Machine-learning estimates, not calculations

| Compound | Case | Method | Binding energy (positive if they attract) (between neutral defects) [eV] |
|---|---|---|---|
| monoclinic HfO2 | sodium at an interstitial site paired with chromium at an interstitial site | ML-HSE06 hybrid DFT | 1.15 |